| Compound | Space group | Theory | E_f [eV/atom] |
|---|---|---|---|
| ZrIr3Al4 | Pm | ML-DFT-r2SCAN | -0.92 |